Rough figures, taken from calculations and perturbed at random

Compound, Space group, Case, Theory, Remark, Result
cubic yttrium oxide, -, calcium-calcium pair (Ca_Y–Ca_Y), approximate hybrid DFT (HSE06), -, "association energy (Ca_Y⁰ + Ca_Y⁰ → (Ca_Y–Ca_Y)⁰, positive means attraction) 0.63 eV"
beta-gallium oxide, C2/m, sulfur-zinc pair (S_O–Zn_Ga), approximate hybrid DFT (HSE06), S_O(+4) may not be converged; the host may rearrange around S_O(+4), "association energy (S_O⁴⁺ + Zn_Ga¹⁻ → (S_O–Zn_Ga)³⁺, positive means attraction) 1.82 eV"
4H-silicon carbide, P6₃mc, vanadium atom occupying a silicon lattice site neighboring fluorine in an interstitial position, approximate hybrid DFT (HSE06), -, "association energy (vanadium_Si⁰ + Fᵢ¹⁻ → (vanadium_Si–Fᵢ)¹⁻, positive means attraction) 0.5 eV"
zinc oxide (ZnO), P6₃mc, "interstitial copper diffusion, wurtzite, 1+ charge state", approximate hybrid DFT (HSE06), -, migration energy for two-dimensional diffusion in the (0 0 1) plane 0.02 eV
hafnium oxide (HfO₂), P2₁/c, "lanthanum–vacancy pair moving on the hafnium sublattice, monoclinic, 5- charge state", approximate hybrid DFT (HSE06), -, energy barrier for migration along [0 0 1] 3.04 eV
IGZO (InGaZnO₄), P2/m, "zinc-vacancy pair (Zn_Ga–V_Ga), ordered mixed crystal", approximate hybrid DFT (HSE06), Zn_Ga–v_Ga(-4) may not be converged; v_Ga can rearrange into a lower defect, "association energy (Fermi energy at the conduction band edge, positive means attraction) -0.99 eV"
diamond cubic Si, Fd-3m, "interstitial vanadium (V, which isn't a vacancy)", approximate hybrid DFT (HSE06), -, (1+/0) donor level above the valence band 1.14 eV
ordered Hf₀.₅Zr₀.₅O₂, Pc, "aluminum-yttrium pair (Al_Zr–Y_Hf), ordered mixed crystal", approximate hybrid DFT (HSE06), -, "association energy (Al_Zr¹⁻ + Y_Hf¹⁻ → (Al_Zr–Y_Hf)²⁻, positive means attraction) -0.23 eV"
boron nitride (BN), F4̄3m, beryllium-beryllium pair (Be_B–Be_B), approximate hybrid DFT (HSE06), a level of Be_B–Be_B(0) may be missing, acceptor ionization energy (0/1−) 0.16 eV